Estimates, from a fitted model

In the case of In4Si4Os, the room-temperature ML-estimated direct bandgap is 0.81 electronvolts.